Estimated by a model fitted to DFT

Formula  Theory  Remark  Work of separation [J/m²]
cubic LaMg(110) with a cubic ScAl3(111) overlayer  ML-estimated r2SCAN+rVV10  -  2.01
tetragonal Ba2ZnN2(001) with a trigonal SrMg2Sb2(0001) overlayer  ML-estimated r2SCAN+rVV10  -  1.15
antifluorite K2S(111) with a hexagonal Ru(0001) overlayer  ML-estimated r2SCAN+rVV10  this method failed a lab check: work of separation  0.57
orthorhombic TiGe2(010) with a hexagonal Tc(0001) overlayer  ML-estimated r2SCAN+rVV10  -  3.49